compound	symmetry	theory	C_abs/V of a small sphere in water (700–1350 nm) [μm²/μm³]
Ru2NbAg	P4/mmm	ML-DFT (r2SCAN)	3.4
Co3Pd2Se8	C2/m	ML-DFT (r2SCAN)	5.3
IrGa2Sn6	Immm, No. 71	ML-DFT (r2SCAN)	3.2
Ca2SbO2Se2	C2/m	ML-DFT (r2SCAN)	3.6
Pt2Cu3GaGe4	P-4m2	ML-DFT (r2SCAN)	4.0
Y2CoAl7	P-4m2, No. 115	ML-DFT (r2SCAN)	3.9
Y2Ti2Sn2O	I4/mmm, No. 139	ML-DFT (r2SCAN)	6.1
Ca2La2Cu3Si4Ge4	P-4m2, No. 115	ML-DFT (r2SCAN)	5.7